Surrogate-model predictions

We ran ML-predicted r2SCAN+rVV10 on Fm-3m Pd (111) on Cmcm Fe3Al2Si4 (010) and found that its work of separation is 4.35 J/m².